Surrogate-model predictions

Q: What does ML-estimated HSE06 give for interstitial Ta in charge state 0 in HfSiO4 (I41/amd) (zircon-type)?
A: The migration barrier is 0.75 eV.

Q: What does surrogate HSE06 give for the K_i-N_i complex in c-Si?
A: The binding energy (positive if they attract) (K_i(+1) + N_i(+1) → K_i–N_i(+2)) is 0.27 eV.

Q: What does ML-HSE06 give for a nearest-neighbor pair of a Ni interstitial and substitutional Y on the Si sublattice in zinc-blende SiGe (F-43m) (an ordered alloy)?
A: The binding energy in the neutral charge state is 0.55 eV.

Q: What does surrogate HSE06 give for the first-neighbour pair formed by one Hf atom in place of a host Si atom and substitutional As on the O site in alpha-quartz SiO2 (P3221)?
A: The binding energy (Fermi level at the conduction band's bottom) is 0.41 eV.

Task: estimate the estimated HSE06 result for S on P's site next to interstitial O in zinc-blende InP.
Answer: binding energy of the complex formed via S_P(+1) + O_i(0) → S_P–O_i(+1) 0.14 eV

Q: What does ML-HSE06 give for a Na atom occupying a Mg site beside an As atom occupying an O site in rock-salt MgO?
A: The binding energy of the complex formed via As_O(+5) + Na_Mg(-1) → As_O–Na_Mg(+4) is 2.81 eV.

Task: estimate the surrogate HSE06 result for a complex of one Ti atom in place of a host Mo atom and substitutional Si on the S site at nearest-neighbour separation in 2H-MoS2 (P63/mmc).
Answer: binding energy (positive if they attract) (Si_S(0) + Ti_Mo(0) → Si_S–Ti_Mo(0)) 0.62 eV

Q: What does ML-estimated HSE06 give for B at a site normally held by Al in the first coordination shell of F on the O sublattice in alpha-Al2O3 (R-3c) (remark: shallow levels aren't counted)?
A: The transition level above valence band (-1/-3) is 7.68 eV.